# Properties predicted by machine learning for materials that may not exist (not first-principles results)

We ran ML-r²SCAN+rVV10 on orthorhombic Cs2NaCrAs2 in Ibam, no. 72 (remark: without LO-TO splitting) and found that its highest optical phonon frequency at Γ is 248 cm⁻¹. We ran ML-r²SCAN+U on MoO3 in C2 (remark: without LO-TO splitting) and found that its highest optical phonon frequency at Γ is 1014 cm⁻¹. When BiGaCr2O6 in R3 is calculated with ML-r²SCAN+U (remark: without LO-TO splitting), the highest optical phonon frequency at Γ is 665 cm⁻¹. We ran ML-r²SCAN on α-Na2MgPb (remark: without LO-TO splitting) and found that its highest optical phonon frequency at Γ is 231 cm⁻¹. When AcMn2SiN in Cmcm is calculated with ML-r²SCAN (remark: without LO-TO splitting), the highest optical phonon frequency at Γ is 580 cm⁻¹. When orthorhombic BaMnSc2S5 in Pbam, no. 55 is calculated with ML-r²SCAN+rVV10 (remark: without LO-TO splitting), the highest optical phonon frequency at Γ is 385 cm⁻¹. When triclinic KBa3HfNiO9 in P1, no. 1 is calculated with ML-r²SCAN+U (remark: without LO-TO splitting), the highest optical phonon frequency at Γ is 792 cm⁻¹. When trigonal NaCuNb2S4 in P3m1, no. 156 is calculated with ML-r²SCAN+rVV10 (remark: without LO-TO splitting), the highest optical phonon frequency at Γ is 435 cm⁻¹.